# Learned estimates of DFT results for possibly hypothetical materials

Formula; Symmetry; Case; Method; Remark; Result
amorphous germanium tantalum titanium oxide (Ta/(Ge+Ta+Ti) = 0.36, Ti/(Ge+Ta+Ti) = 0.1); -; -; ML-HSE06; a learned potential made the glass; predicted energy gap including band tails 4.7 eV
triclinic RuZn16Si15O48; P1, #1; -; ML-r2SCAN; -; predicted band-gap energy 1.2 eV
hexagonal GaLaSeS; P-6m2, #187; -; ML-HSE06; -; ion-clamped dielectric constant 7.9
orthorhombic RhNb5; Cmmm, #65; (100) face; ML-r2SCAN; -; workfunction 4.4 eV